Estimated by a model fitted to DFT

- monoclinic HfO2 [P21/c], interstitial Ni next to interstitial O: ML-predicted hybrid DFT (HSE06) E_bind (> 0 is attractive) for Ni(i)^0 + O(i)^-2 ⇌ (Ni(i)-O(i))^-2 0.53 eV